compound	method	remark	effective work function (EWF) [eV]
Fe3Bi on amorphous SiO2	ML-r²SCAN	a learned potential made the glass; this method failed a lab check	4.19
largely disordered CuAg deposited on a-Al₂O₃	ML-r²SCAN	a learned potential made the glass; this method failed a lab check	4.19
W₃Sr deposited on a-SiO₂	ML-r²SCAN	a learned potential made the glass; this method failed a lab check	2.97
AgAl on amorphous SiO2	ML-r²SCAN	a learned potential made the glass; this method failed a lab check	3.98
crystalline Mo₃ScN₄ deposited on a-Al₂O₃, with 2 O/nm² at the interface	ML-r²SCAN	a learned potential made the glass; this method failed a lab check	4.41
RhW on amorphous ZrO2	ML-r²SCAN	a learned potential made the glass; this method failed a lab check	4.31
Pb₃Co deposited on a-ZrO₂	ML-r²SCAN	a learned potential made the glass; this method failed a lab check	4.18
largely disordered Ca₃Ba deposited on a-ZrO₂, with 2 O/nm² at the interface	ML-r²SCAN	a learned potential made the glass; this method failed a lab check	3.45
crystalline Ti₃WN₄ deposited on a-Al₂O₃, with 7 O/nm² at the interface	ML-r²SCAN	a learned potential made the glass; this method failed a lab check	5.86
crystalline Nb₃MoC₄ deposited on a-Al₂O₃, with 4.5 O/nm² at the interface	ML-r²SCAN	a learned potential made the glass; this method failed a lab check	4.31
crystalline TaMo deposited on a-Al₂O₃	ML-r²SCAN	a learned potential made the glass; this method failed a lab check	4.15
MnZr on amorphous Al2O3 with 4.5 O/nm² between them	ML-r²SCAN	a learned potential made the glass; this method failed a lab check	3.68
crystalline Ag₃Pt deposited on a-HfO₂	ML-r²SCAN	a learned potential made the glass; this method failed a lab check	4.68
Ni3Ir on amorphous ZrO2	ML-r²SCAN	a learned potential made the glass; this method failed a lab check	4.46
Bi₃Ca deposited on a-SiO₂	ML-r²SCAN	a learned potential made the glass; this method failed a lab check	3.46
crystalline NbZn deposited on a-ZrO₂, with 4.5 O/nm² at the interface	ML-r²SCAN	a learned potential made the glass; this method failed a lab check	4.01